Machine-learning estimates, not calculations

estimated HSE06 predicts that Y on Ga's site next to interstitial Li in wurtzite GaN (space group P63mc) has a binding energy of the complex (Fermi energy at mid-gap, isolated defects minus complex) of 0.11 eV.